Surrogate-model predictions

Within surrogate r2SCAN+rVV10, cubic Ti₃AlN(100) covered by tetragonal HfH₂(101) is found to have a work of separation of 2.7 J/m².
orthorhombic Pt₂Ge₃(100) covered by monoclinic TaSe₃(10-1) was studied in surrogate r2SCAN+rVV10, where its work of separation equals 1.1 J/m².